interface of GaSb with GaAs0.0625Sb0.9375 grown on ZnTe(001) / ML-HSE06 + SOC / estimated Eg(GaAs0.0625Sb0.9375) 0.537 eV
In0.1875Al0.125Ga0.6875Sb/In0.6875Al0.3125As on Al0.0625Ga0.9375Sb(001) / ML-HSE06 + SOC / estimated Eg(In0.6875Al0.3125As) 0.67 eV
interface of Al0.9375Ga0.0625As0.1875P0.8125 with AlAs0.8125P0.1875 grown on GaP(001) / ML-HSE06 + SOC / estimated Eg(AlAs0.8125P0.1875) 1.65 eV
interface of Hg0.5Cd0.5Se with Al0.8125Ga0.1875Sb grown on GaSb(001) / ML-HSE06 + SOC / estimated Eg(Al0.8125Ga0.1875Sb) 1.39 eV
interface of In0.625Ga0.375As0.25P0.75 with In0.3125Al0.5Ga0.1875As grown on InP(001) / ML-HSE06 + SOC / estimated Eg(In0.3125Al0.5Ga0.1875As) 1.37 eV
interface of Al0.0625Ga0.9375As0.5Sb0.5 with In0.3125Ga0.6875As0.5625P0.4375 grown on InAs(001) / ML-HSE06 + SOC / estimated Eg(In0.3125Ga0.6875As0.5625P0.4375) 0.437 eV
In0.5625Ga0.4375As/GaAs on InP(001) / ML-HSE06 + SOC / estimated Eg(GaAs) 0.66 eV
interface of In0.1875Ga0.8125As with InAs0.5P0.5 grown on InP(001) / ML-HSE06 + SOC / estimated Eg(InAs0.5P0.5) 0.83 eV
interface of In0.125Al0.875As0.9375P0.0625 with GaP0.8125Sb0.1875 grown on Zn0.6875Cd0.3125S(001) / ML-HSE06 + SOC / estimated Eg(GaP0.8125Sb0.1875) 1.67 eV
interface of Al0.8125Ga0.1875Sb with In0.8125Al0.0625Ga0.125As0.9375Sb0.0625 grown on GaSb(001) / ML-HSE06 + SOC / estimated Eg(In0.8125Al0.0625Ga0.125As0.9375Sb0.0625) 0.269 eV
interface of In0.5625Al0.4375As with AlP0.375Sb0.625 grown on InP(001) / ML-HSE06 + SOC / estimated Eg(AlP0.375Sb0.625) 1.34 eV
interface of AlAs0.6875P0.3125 with Zn0.6875Mg0.3125S0.875Se0.125 grown on GaAs(001) / ML-HSE06 + SOC / estimated Eg(Zn0.6875Mg0.3125S0.875Se0.125) 3.16 eV